Q: What does ML-DFT-r2SCAN give for Si28.7Al8.1O50.6N12.6 glass (remark: a learned potential made the glass)?
A: The energy of formation is -2.50 eV per atom.

Q: What does ML-r²SCAN+rVV10 give for orthorhombic LiIn3AlP3SeS (Imm2)?
A: The modulus of rigidity (G) is 26.0 GPa.

Q: What does ML-DFT-HSE06 give for monoclinic K3MnO4 (C2/c)?
A: The estimated band gap is 3.68 eV.

Task: estimate the ML-DFT-r2SCAN result for a single barium impurity atom in hexagonal Sc (P6/mmm).
Answer: ΔH_sol (elemental solute reference) 1.97 eV

Q: What does ML-DFT-r2SCAN give for orthorhombic CaLaGe2 (Amm2)?
A: The modulus of rigidity (G) is 39.7 GPa.

Task: estimate the ML-DFT-r2SCAN result for the hafnium–cobalt anti-site defect pair in tetragonal Hf6CoCu (I4/mmm) (charge: 0).
Answer: formation energy of a close antisite pair 1.52 eV

Task: estimate the ML-r²SCAN with HSE06 band edges result for WB on top of GaAs(001) (remark: this method failed a lab check).
Answer: Schottky barrier height for electrons 0.68 eV

Q: What does ML-r²SCAN+rVV10 give for a (001)-oriented monoclinic SrCaZrTe4 surface (P2/m)?
A: The γ_surf is 0.50 J/m2.

Q: What does ML-DFT-r2SCAN give for YGa6 on top of Ge(110)?
A: The interfacial energy is 0.25 J/m2.

Task: estimate the ML-DFT-r2SCAN result for rhombohedral Y3Al15Zn4Fe3Co3 (R3m).
Answer: ΔHf -0.36 eV per atom

Q: What does ML-DFT-HSE06 give for LaRh2GaAs (P4/nmm)?
A: The estimated band gap is 0.00 eV.

Q: What does ML-DFT-r2SCAN give for a-SiO2/(Gd,Mo)Ox/a-HfO2 (Gd:Mo = 50:50 in the interlayer) (remark: a learned potential made the glass; this method failed a lab check; the HfO2 is largely crystalline)?
A: The ΔVth is -0.275 V.